Estimated by a model fitted to DFT

Formula	Method	Remark	Work of separation [J/m²]
Rh(001) bonded to ZrSi(111)	ML-r2SCAN+rVV10	this method has passed no lab check, and failed one on pairs that react	4.9
NbIr3(100) on CoCr2O4(100)	ML-r2SCAN+rVV10	this method failed a lab check: work of separation	3.2
LaTe(100) on LiF(100)	ML-r2SCAN+rVV10	this method failed a lab check: work of separation	0.3
BaH2(001) on LaOCl(001)	ML-r2SCAN+rVV10	-	0.3